Calculated results with some random noise added

HfO2 (space group Pca21), Sr on Hf's site next to Sr on Hf's site by approximate HSE06 hybrid DFT => ε(-2/-1) − E_v 0.93 eV